Surrogate-model predictions

| compound | case | functional | result |
|---|---|---|---|
| 4H-SiC | H in an interstitial position adjacent to an As substitutional on C | ML-estimated HSE | pair binding energy (positive means attraction) for As_C⁺¹ + H_i⁻¹ -> (As_C-H_i)⁰ 0.77 eV |
| GaN | Cu in an interstitial position adjacent to an Al substitutional on Ga | ML-estimated HSE | pair binding energy (positive means attraction) for Al_Ga⁰ + Cu_i⁺¹ -> (Al_Ga-Cu_i)⁺¹ 0.09 eV |